ML estimates for known or invented materials (not first-principles results):

Compound, Symmetry, Method, Remark, Result
Ge1 Rh1 Ru1 Ta1, "P4/mmm, No. 123", ML-r2SCAN+D4, -, net magnetic moment μ 0.002 Bohr magnetons per atom
Bi1 Nd3 Sb2, "Immm, No. 71", ML-r2SCAN+rVV10, 4f levels left out, estimated fundamental gap including spin–orbit effects 0.00 eV
Mo1 O7 Se1 Zn2, "P21, No. 4", ML-DFT (r2SCAN), -, r2SCAN band gap before spin-orbit correction 4.04 eV
Na4 Pd1 Pt1 S8 Zr2, "Pm, No. 6", ML-hybrid DFT (HSE06), -, estimated fundamental gap including spin–orbit effects 0.84 eV